Estimates for ideal, clean interfaces

AuZn (111) with an iridium oxide (110) overlayer / surrogate r²SCAN+rVV10 / ideal work of separation (W_sep): 2.28 J m⁻²